Calculated results with some random noise added

3C-silicon carbide in F-43m, tin hopping between interstitial positions, q=+4; approximate r2SCAN; migration barrier (in all three dimensions): 4.67 eV
magnesium oxide, fluorine–vacancy defect pair (F_O–V_Mg); approximate HSE06; binding energy (positive if they attract) (F_O(+1) + v_Mg(+1) → F_O–v_Mg(+2)): 0.45 eV